Neural-network predictions for possibly hypothetical materials (not simulated directly):

When Sc14AlGa4Ru5 [I4/mmm] is calculated with ML-r2SCAN, the unscreened plasma frequency is 1.73 eV.